# Surrogate-model predictions for known or invented materials (not first-principles results)

[ML-r²SCAN] GaNi₁₂Zn₃ (space group P4/mmm): DOS(EF) = 0.595 per eV per atom
[ML-r²SCAN+rVV10] BiPSc (space group Cmcm): reflectance at a wavelength of 550 nm = 49.6 %
[ML-r²SCAN] Mn₂Si₂U (space group I4/mmm): bulk modulus (K) = 98 GPa
[ML-r²SCAN+rVV10 shifted to the HSE06 gap] PdSnSe4 (space group C2/m): birefringence in the long-wavelength limit = 0.52